Machine-learning estimates, not calculations

a film of tetragonal BaO2(001) on monoclinic Ga2Se3(010) was studied in ML-predicted r2SCAN+rVV10, where its ideal work of separation (W_sep) equals 0.53 J/m2.
Within ML-predicted r2SCAN+rVV10, a film of tetragonal SrGa4(112) on cubic VN(100) is found to have an ideal work of separation (W_sep) of 1.01 J/m2.
Within ML-predicted r2SCAN+rVV10, a film of cubic MgPd(110) on monoclinic La2Si2O7(011) (remark: this method failed a lab check: work of separation) is found to have an ideal work of separation (W_sep) of 1.03 J/m2.
a film of orthorhombic InI(001) on orthorhombic MgSiN2(120) was studied in ML-predicted r2SCAN+rVV10, where its ideal work of separation (W_sep) equals 1 J/m2.
a film of α2-Ti3Al(0001) on α-BiTaO4(010) was studied in ML-predicted r2SCAN+rVV10 (remark: this method failed a lab check: work of separation), where its ideal work of separation (W_sep) equals 2.05 J/m2.
a film of bcc Mo(110) on cubic Mo3Ga(111) was studied in ML-predicted r2SCAN+rVV10, where its ideal work of separation (W_sep) equals 4.81 J/m2.
In(101) on top of PdCoO2(01−12) (delafossite type) was studied in ML-predicted r2SCAN+rVV10 (remark: this method has passed no lab check, and failed one on pairs that react), where its separation work equals 1.53 J/m2.
Within ML-predicted r2SCAN+rVV10, P63/mmc Sr(10-10) on I4/mmm MoSi2(001) is found to have an ideal work of separation (W_sep) of 2.2 J/m2.
Zr(0001) on top of B-terminated MgB2(10−14) (aluminium diboride type) was studied in ML-predicted r2SCAN+rVV10 (remark: this method has passed no lab check, and failed one on pairs that react), where its separation work equals 3.55 J/m2.
a film of cubic GaSb(100) on zinc-blende ZnTe(100) was studied in ML-predicted r2SCAN+rVV10, where its ideal work of separation (W_sep) equals 1.55 J/m2.
Within ML-predicted r2SCAN+rVV10, I41md TaP(001) on Fm-3m Pd(111) is found to have an ideal work of separation (W_sep) of 5.67 J/m2.
a film of cubic LaNi2(100) on trigonal Ge2Sb2Te5(0001) was studied in ML-predicted r2SCAN+rVV10 (remark: this method failed a lab check: work of separation), where its ideal work of separation (W_sep) equals 2.28 J/m2.
Within ML-predicted r2SCAN+rVV10, Fm-3m PaAs(100) on Pm-3m ScPd3(100) is found to have an ideal work of separation (W_sep) of 3.29 J/m2.
a film of β-Mo2N(001) on hexagonal ZrNi3(10-10) was studied in ML-predicted r2SCAN+rVV10, where its ideal work of separation (W_sep) equals 3.8 J/m2.
a film of tetragonal NbAs(001) on tetragonal W2B(001) was studied in ML-predicted r2SCAN+rVV10, where its ideal work of separation (W_sep) equals 4.87 J/m2.
Within ML-predicted r2SCAN+rVV10, Pd(001) on top of YSi(010) (CrB type) (remark: this method has passed no lab check, and failed one on pairs that react) is found to have a separation work of 3.74 J/m2.